Predictions of a model fitted to DFT (not first-principles results)

| compound | symmetry | system | functional | remark | result |
|---|---|---|---|---|---|
| Ba₂LaPd₁₂ | P3m1 | (11-20) surface | ML-r2SCAN | - | E_vac − E_F 3.74 eV |
| Ca₅CuS₈ | F-43m | - | ML-r2SCAN | - | plasma energy 1.43 eV |
| fcc Cu | - | dilute solid solution of gallium | ML-r2SCAN | - | enthalpy of solution from the pure element -0.45 eV |
| film of YSe(100) (Fm-3m) on BaZrO₃(100) (Pm-3m) | - | - | ML-r2SCAN+rVV10 | this method failed a lab check | W_sep 1.22 J/m^2 |
| Au₄BiO₁₂RhSc₂ | C2/m | - | ML-r2SCAN+U | - | hole effective mass m_h* 2.27 m0 |
| Cu₃Ru₇ | P6₃mc | - | ML-r2SCAN | - | r2SCAN plasma frequency 3.81 eV |
| Ag₁₆Al₁₅AsSe₂₄Te₈ | P1 | (31-1) surface | ML-r2SCAN | - | surface energy γ 0.37 J/m^2 |
| amorphous As47Si11Se39S3 | - | - | ML-r2SCAN+D3 | a learned potential made the glass | estimated E_g (without band tails) 1.72 eV |